Surrogate-model predictions

germanium, As on Ge's site next to interstitial K by ML-predicted HSE06 -> complex binding energy for total charge +2 -0.27 eV
α-Al2O3 (R-3c), C at a site normally held by O as a nearest neighbour of interstitial Na by ML-predicted HSE06 -> pair binding energy at total charge +3 -0.28 eV
HfO2 (Pca21), C substituting for O with the Se-on-O substitution as its nearest neighbour by surrogate HSE06 -> fixed-charge binding energy for C_O(+4) + Se_O(0) → C_O–Se_O(+4) 1.16 eV
wurtzite GaN (P63mc), Be on the Ga site paired with Na at a Ga site by ML-HSE06 -> pair binding energy at total charge 0 1.23 eV
4H-SiC, As_Si substitution next to Zr in place of one C atom by ML-HSE06 -> binding energy in the neutral charge state 0.65 eV
diamond cubic Si (Fd-3m), C_i defect paired with one P atom in place of a host Si atom at nearest-neighbour distance by ML-predicted HSE06 -> binding energy (positive if they attract) (Fermi level at the conduction band's bottom) 1.11 eV
monoclinic ZrO2, La_Zr-O_i pair by ML-estimated HSE06 -> charge-conserving binding energy for La_Zr(0) + O_i(+2) → La_Zr–O_i(+2) 0.95 eV
HfZrO4 (Pc), complex of Ge on the Hf site and La substituting for Hf, an ordered alloy by ML-predicted HSE06 -> binding energy for E_F pinned at mid-gap 0.4 eV
zinc-blende BN, 1NN complex of P on the N sublattice with the Be_B substitutional defect by surrogate HSE06 -> complex binding energy for total charge 0 0.81 eV
β-Ga2O3, complex of the Ge_Ga substitutional defect and Nb occupying one Ga site at nearest-neighbour separation by surrogate HSE06 -> binding energy (positive if they attract) (Fermi level at mid-gap) -0.61 eV
α-quartz SiO2, Re-on-Si substitution as a nearest neighbour of the Al_Si substitutional defect by surrogate HSE06 -> neutral binding energy 4.09 eV
wurtzite AlN, first-neighbour pair formed by Zn substituting for Al and the La_Al substitutional defect by ML-predicted HSE06 -> binding energy of the pair in charge state 0 0.5 eV